Estimates from a network trained on simulations for known or invented materials:

[ML-r2SCAN] Cs3Ca2PbF9 (space group P-3m1), neutral Pb-site vacancy (VPb), Pb-rich: formation energy E_f = 6.0 eV
[ML-HSE06] ordered Cd0.25Zn0.75Se (space group P-43m), Zn-site Cr (CrZn) (remark: further charges may be stable): trap level Et − Ev (1+/0) = 0.4 eV
[ML-HSE06] LaSiSnN6 (space group Cc): predicted band-gap energy = 2.0 eV
[ML-r2SCAN] BaPdAs2O7 (space group P-1), (221) surface: valence band maximum below the vacuum level = 6.1 eV
[ML-r2SCAN+rVV10] ZnAlCrS4 (space group P4_122): shear modulus μ = 49 GPa
[ML-HSE06 + SOC] In0.4375Ga0.5625As/Ge0.9375Sn0.0625 heterojunction, (001) orientation, at the in-plane lattice constant of GaAs (remark: this method failed a lab check): barrier height for holes going from the first layer to the second layer = -0.5 eV
[ML-PBEsol] MnRh2 (space group Fd-3m): intrinsic resistivity at 300 K = 35 μΩ cm
[ML-HSE06] NaBi3S4 (space group C2/m): predicted band-gap energy = 0.0 eV